1. Ra3(CO3)Cl4 (Pnma), (111) surface, from the bulk band edges: ML-r²SCAN EA 0.85 eV
2. Mg₂HfO₄ (No. 91), (001) facet, from the bulk band edges: ML-r²SCAN EA 1.06 eV
3. Cd₂Ge₂AsP₃ (No. 5), (11-1) facet, from the bulk band edges: ML-HSE06 EA 4.09 eV
4. CaCdHf₂O₆ (No. 26), (010) facet, from the bulk band edges: ML-HSE06 EA 2.17 eV
5. CdAlAsS (R3m), (11-20) surface, from the bulk band edges: ML-HSE06 EA 3.86 eV
6. SrMgGaF₇ (No. 13), (111) facet, from the bulk band edges: ML-r²SCAN EA 2.40 eV
7. Ca₂TiO₄ (No. 74), (011) facet, from the bulk band edges: ML-r²SCAN EA 0.89 eV
8. Ba₅Ge₃O₁₃ (No. 176), (10-10) facet, from the bulk band edges: ML-r²SCAN EA 1.80 eV
9. CaCdGe₂O₆ (No. 15), (110) facet, from the bulk band edges: ML-r²SCAN+U EA 4.44 eV
10. SrTm₂O₄ (No. 62), (001) facet, from the bulk band edges: ML-HSE06 (remark: 4f levels left out) EA 0.88 eV
11. Sc₂OS₂ (No. 62), (010) facet, from the bulk band edges: ML-HSE06 EA 4.11 eV
12. LaAlTeO₆ (No. 149), (11-20) facet, from the bulk band edges: ML-r²SCAN EA 3.25 eV
13. Cs3Al6H12S4Br (P63mc), (11-20) surface, from the bulk band edges: ML-r²SCAN EA 1.35 eV
14. InAlP₂ (No. 122), (101) facet, from the bulk band edges: ML-r²SCAN EA 3.34 eV
15. Rb4ZnBr6 (R-3c), (02-21) surface, from the bulk band edges: ML-r²SCAN+rVV10 EA 1.83 eV
16. Nd2Mo4O15 (P-1), (1-10) surface, from the bulk band edges: ML-r²SCAN (remark: 4f levels left out) EA 4.41 eV
17. Mg4P6N12Se (I-43m), (100) surface, from the bulk band edges: ML-HSE06 EA 0.82 eV
18. zirconium trisulphide (ZrS₃) (No. 63), (170) facet, from the bulk band edges: ML-r²SCAN+rVV10 EA 4.77 eV
19. SrCrP₂O₇ (No. 2), (010) facet, from the bulk band edges: ML-HSE06 EA 1.57 eV
20. calcium ruthenium trioxide (CaRuO₃) (No. 14), (001) facet, from the bulk band edges: ML-HSE06 EA 3.47 eV
21. Pd2CaO4 (Fd-3m), (110) surface, from the bulk band edges: ML-r²SCAN+U EA 4.18 eV
22. Mn(SeO₄)Br (No. 14), (11-2) facet, from the bulk band edges: ML-HSE06 EA 5.83 eV
23. Ca₃CuPtO₆ (No. 15), (001) facet, from the bulk band edges: ML-HSE06 EA 2.21 eV
24. lanthanum sesquioxide (La₂O₃) (No. 12), (101) facet, from the bulk band edges: ML-HSE06 EA 0.88 eV